Output of a DFT surrogate (not simulated directly).

ML-r2SCAN with hybrid band edges run on a-Hf₀.₇La₀.₃O₁.₅₉N₀.₁₈ gate dielectric on InGaSb₂ (remark: a learned potential made the glass; this method failed a lab check) finished: electron barrier = 2.78 eV
ML-r2SCAN with hybrid band edges run on a-Si₀.₆Ge₀.₄O₂ gate dielectric on 4H-SiC (remark: a learned potential made the glass; this method failed a lab check) finished: electron barrier = 1.66 eV
ML-r2SCAN with hybrid band edges run on a-La₀.₇Zr₀.₃O₁.₆₅ gate dielectric on Si (remark: a learned potential made the glass; this method failed a lab check) finished: electron barrier = 1.81 eV
ML-r2SCAN with hybrid band edges run on a-La₀.₅Ho₀.₅S₀.₉₁N₀.₃₉ gate dielectric on GaN (remark: a learned potential made the glass; this method failed a lab check; 4f levels left out) finished: electron barrier = 0.68 eV